Estimates from a network trained on simulations for materials that may not exist (not simulated directly).

ML-r2SCAN+rVV10 shifted to the HSE06 gap run on C₁₀H₂₄InN₃ (P1̄) finished: α_dir(589 nm) = 0.0 per μm
ML-r2SCAN+rVV10 run on Dy₂(SO₃)₂(SO₄) (Cmc2₁) finished: vibrational contribution to the free energy at 1000 K = -190 meV atom⁻¹
ML-r2SCAN run on Sc2Ge4SiAl (Amm2) finished: shear-wave speed c_s = 3.39 km/s
ML-r2SCAN run on Er₃Si₃O₁₀F (P2₁/c) finished: ΔE_f with SOC = -3.55 eV per atom
ML-HSE06 run on Y₂MoTe₃O₁₂(001) surface (Pnma), from the bulk band edges finished: electron affinity χ = 3.03 eV
ML-r2SCAN run on AcMg₆Ge₆ (Immm) finished: ε″ (interband, 1.5 eV) = 22.4
ML-r2SCAN run on CaGaPt₁₀ (Pmmm) finished: reflectance at a wavelength of 633 nm = 67.5 %
ML-r2SCAN run on Cs₉Rb₆Sr₅Pb₁₀F₄₅ (P3̄m1) finished: hole mass parallel to the c-axis = 3.5 m0